Surrogate-model predictions

crystal  theory  work of separation [J/m2]
β-Mo2N(001) on a cubic TaIr3(100) substrate  ML-r2SCAN+rVV10  4.69